Every entry in this file is a machine-learned estimate of what the listed functional would return, not a calculated or measured result. Some random noise has been added.

The binding energy that ML-HSE06 assigns to an interstitial Ag atom and the Ni_i defect in adjacent positions in the bulk 2H-WSe2 lattice (remark: all defects neutral) is 0.7 eV.
The predicted pair stabilization energy (energy saved by combining two neutral defects into a neutral complex) for the first-neighbour pair formed by a single Mg atom replacing Sn and an extra Pd atom between lattice sites in litharge-type SnO, using ML-HSE06, is 0.55 eV.
For reference, the ML-HSE06 binding energy (separated minus paired, all defects neutral) for an interstitial Fe atom and the Ti-on-Si substitution on neighbouring sites in Si3N4 (P63/m) is 0.9 eV.
The pairing energy (isolated neutral defects minus neutral pair, positive if bound) for one Te atom in place of a host O atom and In on the La sublattice on neighbouring sites in La2O3, according to ML-HSE06, is 1.6 eV.
The predicted neutral-pair binding energy (positive when the pair is more stable than its separate neutral parts) for the first-neighbour pair formed by the V_Ga defect and a single Ru atom replacing Ga in zinc-blende GaSb, using ML-HSE06, is 0.6 eV.
The ML-HSE06 prediction for the pair binding energy (energy of the isolated neutral defects minus that of the neutral pair) of a single Bi atom replacing Ga and a single Sb atom replacing N on neighbouring sites in GaN is about 0.4 eV.
Checked the ML-HSE06 binding energy (cost of moving the two defects far apart, all species neutral) for B substituting for In next to a single H atom replacing O in bixbyite In2O3 and got about 0.6 eV.
Q: What is the ML-HSE06 association energy (energy released on pairing, with all species neutral) for one Cu atom in an interstitial position as a nearest neighbour of one Na atom in an interstitial position in BN (P63/mmc)? A: 1.64 eV.
With ML-HSE06, the association energy (energy released on pairing, with all species neutral) for the first-neighbour pair formed by one Cu atom in an interstitial position and the Ni-on-Al substitution in AlAs (F-43m) is 0.56 eV.
For reference, the ML-HSE06 neutral-pair binding energy (positive when the pair is more stable than its separate neutral parts) for Ti occupying one N site with an extra F atom between lattice sites as its nearest neighbour in orthorhombic Si2N2O is 2.7 eV.
For the first-neighbour pair formed by Sn substituting for Y and one Se atom in place of a host O atom in Y2O3, ML-HSE06 gives the neutral-pair binding energy as 0.5 eV.
In ML-HSE06, the binding energy associated with Re on the Sr sublattice immediately neighbouring C at a site normally held by O in SrTiO3 (I4/mcm) (remark: all defects neutral) is about 4.3 eV.
The table lists the ML-HSE06 binding energy (drop in energy from two distant neutral defects to one neutral pair) for the S_i defect and the Fe interstitial on neighbouring sites in SnO2 (P42/mnm) as 2.49 eV.
